Neural-network predictions for real and hypothetical materials

Ba₃CaO₆Rh (space group R3̄c) / ML-DFT (r2SCAN) / average electron effective mass: 6.4 mₑ
Br₈CrCsFe₂ (space group C2) / ML-r2SCAN+U+rVV10 / mh*: 14.4 mₑ